Ca1 Ge2 Tc2 (space group I4/mmm, No. 139) | ML-r²SCAN | T_vis of a 10 nm film: 28.0 %